ML-r2SCAN+rVV10 on a learned potential's paths predicts that Zn migration by the interstitial mechanism in Sr2ZnSb2 (space group Ibam) (charge: 2, path: the easiest) has a migration energy ΔE_m of 0.72 eV. ML-DFT-r2SCAN gives amorphous Si71Zr21Ge8 oxide (remark: a learned potential made the glass) an ε(0) of 5.79.